Properties predicted by machine learning for known or invented materials:

With ML-r2SCAN+rVV10, quasi-harmonic to first order, we obtain for CaCdSe2 (Pm) a r²SCAN orientation-averaged coefficient of linear thermal expansion at 300 K of 8.5 10⁻⁶/K.
With ML-r2SCAN meta-GGA, we obtain for Cd3InSe4 (I-42m) an orientation-averaged linear expansion coefficient α(300 K) of 7.6 10⁻⁶/K.
With ML-r2SCAN, quasi-harmonic to first order, we obtain for Al4O10Sr3Zn (Pca21) a r²SCAN orientation-averaged coefficient of linear thermal expansion at 300 K of 7.7 10⁻⁶/K.
With ML-r2SCAN meta-GGA, we obtain for NaSnP (P63mc) an orientation-averaged linear expansion coefficient α(300 K) of 16.3 10⁻⁶/K.
Calculations on As4V5 (I4/m) with ML-r2SCAN, quasi-harmonic to first order yield a r²SCAN orientation-averaged coefficient of linear thermal expansion at 300 K of 10.8 10⁻⁶/K.
With ML-r2SCAN, quasi-harmonic to first order, we obtain for La3NbO13Th3 (R3) a r²SCAN orientation-averaged coefficient of linear thermal expansion at 300 K of 9.2 10⁻⁶/K.
With ML-r2SCAN, quasi-harmonic to first order, we obtain for Ba3Sc4Ti4O17 (Fm-3m) a r²SCAN orientation-averaged coefficient of linear thermal expansion at 300 K of 11.0 10⁻⁶/K.
Calculations on HfNi2Si2 (I4/mmm) with ML-r2SCAN meta-GGA yield an orientation-averaged linear expansion coefficient α(300 K) of 8.7 10⁻⁶/K.